compound  symmetry  functional  result
C4H20B20Bi4  P3_2  ML-r2SCAN+rVV10  bulk modulus 21 GPa
Cu5Ge4Na2O14  C2  ML-r2SCAN  E_coh per atom 4.47 eV atom⁻¹
AsMoSn  P2_1/c  ML-r2SCAN  real dielectric function ε1(633 nm) 15.9
silver(I) permanganate (AgMnO4)  P2_1/c  ML-r2SCAN + spin-orbit coupling  conduction band spin-splitting energy 0.0 meV